# Properties predicted by machine learning for possibly hypothetical materials (not simulated directly)

Q: What does ML-r2SCAN with HSE06 band edges give for the O_i defect in ordered Mo0.5W0.5O2F2 in P42/n, No. 86 (at the chemical potential limit most favorable to the defect) (remark: further charges may be stable)?
A: The midgap formation energy is 2.51 eV.

Q: What does ML-r2SCAN+rVV10 give for amorphous La0.81Ba0.11Zr0.08O1.48 (remark: a learned potential made the glass)?
A: The E_form is -3.60 eV atom⁻¹.

Task: estimate the ML-r2SCAN result for ordered Zr0.5Ti0.5TaO3N in P-1, No. 2.
Answer: formation enthalpy -2.83 eV atom⁻¹

Q: What does ML-HSE06 + SOC give for the Al0.3125Ga0.6875As0.75P0.25/AlGaAs (Al fraction 0.125) heterojunction on a (001) InP substrate (remark: this method failed a lab check)?
A: The conduction band lineup (Al0.125Ga0.875As measured from Al0.3125Ga0.6875As0.75P0.25) is -0.27 eV.

Q: What does ML-r2SCAN give for a NbNi3 contact to GaSb(100)?
A: The γ_int is 0.79 J m-2.

Q: What does ML-r2SCAN give for Bi4La2O9 in P21, No. 4 (remark: without LO-TO splitting)?
A: The highest optical phonon frequency at Γ is 623 1/cm.

Task: estimate the ML-r2SCAN result for the (100) surface of ZrV4Ru5 in P4/mmm.
Answer: surface energy 2.55 J m-2

Task: estimate the ML-r2SCAN+rVV10 result for SnIn10CdTe12Se6 in P1, No. 1.
Answer: estimated bandgap 0.93 eV